Machine-learning estimates, not calculations

Formula; Functional; Remark; Work of separation [J/m²]
I4/mmm Sr4P2O(101) on F-43m GaSb(110); ML-predicted r2SCAN+rVV10; -; 0.82
Cmmm Ta5B6(010) grown on F-43m yttrium platinum antimonide (110); ML-predicted r2SCAN+rVV10; this method failed a lab check: work of separation; 3.04
Pm-3m HoMg(110) grown on I-42d copper gallium sulfide (103); ML-predicted r2SCAN+rVV10; this method failed a lab check: work of separation; 2.47
R-3m boron suboxide (01-12) grown on I4_1/a calcium molybdate (001); ML-predicted r2SCAN+rVV10; -; 2.47
Fm-3m aluminum(100) grown on Cmcm Zr3AlN(001); ML-predicted r2SCAN+rVV10; -; 2.8
Pm-3m TmTl(111) grown on Immm CsS(010); ML-predicted r2SCAN+rVV10; this method failed a lab check: work of separation; 1.58
P-6m2 tungsten carbide (10-11) grown on Fd-3m germanium(110); ML-predicted r2SCAN+rVV10; this method failed a lab check: work of separation; 3.15
molybdenum disilicide (110) with a niobium(110) overlayer; ML-predicted r2SCAN+rVV10; this method has passed no lab check, and failed one on pairs that react; 4.43